{"formula": "BaTiO3 (11-20) (R3m)/Ag2MoO4 (111) (Fd-3m)", "xc": "ML-r2SCAN+rVV10", "interface dipole [eV]": -0.27}
{"formula": "GaNi3Ag5Ir3", "sg": "C2/m", "xc": "ML-r²SCAN", "rms Fermi velocity ⟨v_F²⟩^(1/2) [×10⁵ m/s]": 3.68}
{"formula": "Sc2Ir2Al3", "sg": "C2/m", "xc": "ML-r²SCAN", "density of electronic states at εF [per eV per atom]": 0.480}
{"formula": "MgTeO3", "sg": "Fd-3m", "xc": "ML-r²SCAN", "double refraction": 0.023}
{"formula": "Na2SrMgBi2", "sg": "Pmc21", "xc": "ML-HSE", "estimated fundamental gap including spin–orbit effects [eV]": 0.06}
{"formula": "BaCoSn3", "sg": "I4mm", "xc": "ML-r²SCAN", "best-axis ρλ [×10⁻¹⁶ Ω m²]": 22.3}
{"formula": "ZnUS2", "sg": "P63/mmc", "xc": "ML-r²SCAN", "volume-normalised absorption cross-section of a small spherical particle in water over 700–1350 nm [μm²/μm³]": 9.4}
{"formula": "CaAcTcN4", "sg": "P21/m", "xc": "ML-r2SCAN shifted to the HSE06 gap", "double refraction for 589 nm light": 0.154}
{"formula": "K2ThF6", "sg": "P-62m", "xc": "ML-GW (G0W0 from r2SCAN)", "estimated smallest valence-to-conduction band separation at the same k-point [eV]": 9.52}
{"formula": "CaNiZnSi2", "sg": "I-4m2", "xc": "ML-r²SCAN", "single-crystal elastic constant C13 [GPa]": 71}
{"formula": "GeSiS3", "sg": "P21/c", "case": "substitutional Al impurity at the Ge site (Al_{Ge}), in the growth limit that most favours this defect", "xc": "ML-r2SCAN+rVV10 with HSE06 band edges", "remark": "further charges may be stable", "formation energy in the 0 charge state with the Fermi level at the valence band maximum [eV]": 1.87}
{"formula": "Y2Mg2InAgGe4", "sg": "C2/m", "xc": "ML-r²SCAN", "single-crystal elastic constant C12 [GPa]": 49}
{"formula": "SrO2", "sg": "C2/c", "case": "H interstitial (H_{i})", "xc": "ML-r2SCAN with HSE06 band edges", "remark": "further charges may be stable", "transition level ε(0/−1) measured down from the CBM [eV]": 3.50}
{"formula": "ordered Y2Te1.5Se1.5", "sg": "Cm", "xc": "ML-r2SCAN+rVV10 shifted to the HSE06 gap", "birefringence in the long-wavelength limit": 0.095}
{"formula": "Ca8C27I2Br4O9F16", "sg": "P1", "xc": "ML-r2SCAN+rVV10", "Young's modulus of elasticity [GPa]": 31.6}
{"formula": "CuV3O9", "sg": "Cc", "xc": "ML-r2SCAN shifted to the HSE06 gap", "refractive index at 589 nm": 2.90}